compound & method & remark & n-type SBH [eV] \\
\hline
PdGa on AlGaN2(000-1) & ML-r2SCAN with HSE06 band edges & this method failed a lab check & 2.49 \\
film of ScCo on diamond(001) & ML-r2SCAN with HSE06 band edges & this method failed a lab check & 4.06 \\
film of ZrNi2Ga on Ge(110) & ML-r2SCAN with HSE06 band edges & this method failed a lab check & 0.45 \\
PtAl2 on F-terminated diamond(001) & ML-r2SCAN with HSE06 band edges & this method failed a lab check & 0.99 \\